Surrogate-model predictions

{"formula": "ferroelectric orthorhombic HfO2", "case": "pair made of iodine incorporated on the oxygen sublattice and nitrogen incorporated on the oxygen sublattice (IO–NO)", "xc": "surrogate HSE06", "remark": "shallow levels aren't counted", "(4+/2+) level relative to the valence band maximum [eV]": 1.43}
{"formula": "alpha-Al2O3", "sg": "R-3c", "case": "P on O's site next to Zr on Al's site", "xc": "surrogate HSE06", "remark": "shallow levels aren't counted", "(4+/3+) level relative to the valence band maximum [eV]": 1.5}
{"formula": "zinc-blende SiC", "case": "pair made of a missing carbon atom and a sodium interstitial defect (v_C–Na_i)", "xc": "ML-HSE06", "remark": "shallow levels aren't counted", "(3+/2+) level relative to the valence band maximum [eV]": 0.94}